C₁₂H₂₄MgO₂ [P2₁/c], H and Mg on each other's sites, charge: 0 by ML-r2SCAN+rVV10 → site-exchange energy for two neighboring atoms 2.21 eV